compound  space group  case  functional  remark  result
double-layer YAsSe₄  -  -  ML-r²SCAN+rVV10  this method failed a lab check  work of separation W_sep 0.259 J/m²
Zr  P6₃/mmc, #194  dilute In impurity  ML-r2SCAN meta-GGA  -  solution energy relative to the elemental solute -0.91 eV